Approximate values from a learned model for possibly hypothetical materials (not simulated directly).

chalcopyrite CdSiSb₂ (100) was studied in ML-r²SCAN+rVV10, where its ionization energy equals 4.79 eV.
Within ML-r²SCAN+rVV10, monolayer tin disulfide contacted by zinc(101̄0) is found to have a unrelaxed work of separation of 0.54 J/m².
Within ML-r²SCAN+rVV10, P6̄2m tantalum nitride (101̄0)/P3̄m1 GST(0001) (remark: this method failed a lab check) is found to have a work of separation of 1.71 J/m².
Within ML-r²SCAN+rVV10 with HSE06 band edges, P21/c Bi2O3(010) on P4mm BaTiO3(100) is found to have a valence offset (film less substrate) of 0.78 eV.
amorphous Ba0.5Sc0.5O1.71N0.19 on GaN was studied in ML-r²SCAN with hybrid band edges (remark: a learned potential made the glass; this method failed a lab check), where its electron barrier equals 1.69 eV.
Within ML-DFT-HSE06, ZrFTeBr (space group R3m) is found to have a predicted band gap of 1.58 eV.
Within ML-r²SCAN with hybrid band edges, amorphous GaYO₃ deposited on indium arsenide (remark: a learned potential made the glass; this method failed a lab check) is found to have an electron barrier of 2.44 eV.
monoclinic Ag1 Co3 Ni1 O8 (space group C2/m, No. 12) was studied in ML-DFT-HSE06, where its predicted band gap equals 1.00 eV.
La8SbP3Se4 (space group R-3m) was studied in ML-r²SCAN+rVV10, where its plasma frequency equals 3.56 eV.
Within ML-r²SCAN+rVV10 with HSE06 band edges, monolayer tungsten diselenide contacted by hafnium ditelluride (remark: this method failed a lab check) is found to have an electron barrier of 1.35 eV.
orthorhombic Au1 Mg1 Mo1 (space group Imm2, No. 44) was studied in ML-DFT-r2SCAN, where its plasma frequency equals 5.07 eV.
Within ML-r²SCAN+rVV10, amorphous As28Ge4Te68 (remark: a learned potential made the glass) is found to have a Young's modulus of 19.2 GPa.